Output of a DFT surrogate for materials that may not exist

* hexagonal aluminum diboride (0001)/cubic nickel disilicide (111) junction: ML-r2SCAN+rVV10 interfacial contact potential 1.04 eV
* AlMgSr [I4/mmm]: ML-r2SCAN real dielectric function ε1(633 nm) -9.2
* Bi3Cu [Im-3]: ML-r2SCAN+rVV10 S-wave velocity VS 1.43 km/s
* Fe9YSi4 [I4/mcm]: ML-r2SCAN universal anisotropy factor AU 1.00
* Li2Ge6Te3Mo11 [P-3]: ML-r2SCAN reflectance at the dip minimum 45.1 %
* Mn5Sc2 [C2]: ML-r2SCAN real dielectric function ε1(633 nm) -0.4
* tetragonal silver gallium selenide (103)/cubic cadmium telluride (111)B heterojunction: ML-r2SCAN+rVV10 with HSE06 band edges conduction band step from CdTe to AgGaSe2 -0.09 eV
* C10H11CdNO8 [P-1]: ML-r2SCAN+rVV10 C33 45 GPa
* BaLa2Sn [P21/m]: ML-r2SCAN ε2^inter(5 eV) 5.09
* InRh2Zr6 [C2/m]: ML-r2SCAN ε2^inter(5 eV) 10.1
* SiTe2Se6 [C2/m]: ML-r2SCAN and r2SCAN+rVV10 ionic permittivity 34.5
* AlSb0.5625As0.4375/Al0.75In0.25As heterostructure, pseudomorphic on InAs0.375P0.625(001): ML-HSE06 + SOC predicted energy gap of AlAs0.4375Sb0.5625 1.51 eV